| formula | method | remark | effective work function [eV] |
|---|---|---|---|
| Mg3Zn on amorphous HfO2 with 4.5 O/nm² between them | ML-r2SCAN | a learned potential made the glass; this method failed a lab check | 3.41 |
| GaSi on amorphous Al2O3 | ML-r2SCAN | a learned potential made the glass; this method failed a lab check | 4.04 |
| PdTa/a-ZrO2 gate stack | ML-r2SCAN | a learned potential made the glass; this method failed a lab check | 4.10 |
| Nb3Cu on amorphous SiO2 | ML-r2SCAN | a learned potential made the glass; this method failed a lab check | 4.00 |
| crystalline W3Ti/a-HfO2 gate stack | ML-r2SCAN | a learned potential made the glass; this method failed a lab check | 3.87 |
| crystalline MoPd/a-Al2O3 gate stack | ML-r2SCAN | a learned potential made the glass; this method failed a lab check | 4.63 |
| AgHf/a-ZrO2 gate stack | ML-r2SCAN | a learned potential made the glass; this method failed a lab check | 3.72 |
| Ir3W on amorphous HfO2 | ML-r2SCAN | a learned potential made the glass; this method failed a lab check | 4.53 |
| crystalline RuMo on amorphous HfSiO4 with 4.5 O/nm² between them | ML-r2SCAN | a learned potential made the glass; this method failed a lab check | 4.88 |
| CdTa/a-HfO2 gate stack | ML-r2SCAN | a learned potential made the glass; this method failed a lab check | 3.70 |
| crystalline HfVN2/a-HfO2 gate stack | ML-r2SCAN | a learned potential made the glass; this method failed a lab check | 3.52 |
| ReSi/a-ZrO2 gate stack | ML-r2SCAN | a learned potential made the glass; this method failed a lab check | 4.02 |
| Re3Sb/a-SiO2 gate stack | ML-r2SCAN | a learned potential made the glass; this method failed a lab check | 4.43 |
| crystalline W3MoC4/a-HfO2 gate stack, with 4.5 O/nm² at the interface | ML-r2SCAN | a learned potential made the glass; this method failed a lab check | 5.22 |
| largely disordered AlZn on amorphous Al2O3 with 2 O/nm² between them | ML-r2SCAN | a learned potential made the glass; this method failed a lab check | 3.70 |
| VZr/a-ZrO2 gate stack, with 2 O/nm² at the interface | ML-r2SCAN | a learned potential made the glass; this method failed a lab check | 3.63 |
| MnSi on amorphous HfO2 | ML-r2SCAN | a learned potential made the glass; this method failed a lab check | 4.09 |
| largely disordered LaW/a-ZrO2 gate stack, with 4.5 O/nm² at the interface | ML-r2SCAN | a learned potential made the glass; this method failed a lab check | 3.39 |
| crystalline MoTaN2 on amorphous Al2O3 | ML-r2SCAN | a learned potential made the glass; this method failed a lab check | 4.86 |
| largely disordered Tl3Ta/a-ZrO2 gate stack | ML-r2SCAN | a learned potential made the glass; this method failed a lab check | 3.82 |
| Hf3W/a-HfO2 gate stack | ML-r2SCAN | a learned potential made the glass; this method failed a lab check | 3.49 |
| crystalline HfMoC2/a-HfO2 gate stack | ML-r2SCAN | a learned potential made the glass; this method failed a lab check | 4.15 |
| MnOs on amorphous Al2O3 with 4.5 O/nm² between them | ML-r2SCAN | a learned potential made the glass; this method failed a lab check | 5.08 |
| Pt3Co/a-SiO2 gate stack | ML-r2SCAN | a learned potential made the glass; this method failed a lab check | 5.04 |
| crystalline MoAlN2 on amorphous Al2O3 | ML-r2SCAN | a learned potential made the glass; this method failed a lab check | 3.34 |
| crystalline IrC on amorphous ZrO2 | ML-r2SCAN | a learned potential made the glass; this method failed a lab check | 4.53 |
| LaZn on amorphous Al2O3 | ML-r2SCAN | a learned potential made the glass; this method failed a lab check | 3.40 |
| crystalline CoC on amorphous ZrO2 | ML-r2SCAN | a learned potential made the glass; this method failed a lab check | 4.30 |
| OsRh on amorphous SiO2 | ML-r2SCAN | a learned potential made the glass; this method failed a lab check | 4.55 |
| Rh3Mg/a-Al2O3 gate stack | ML-r2SCAN | a learned potential made the glass; this method failed a lab check | 4.03 |
| AlOs/a-HfO2 gate stack | ML-r2SCAN | a learned potential made the glass; this method failed a lab check | 3.75 |
| Pt3Ta/a-SiO2 gate stack | ML-r2SCAN | a learned potential made the glass; this method failed a lab check | 4.69 |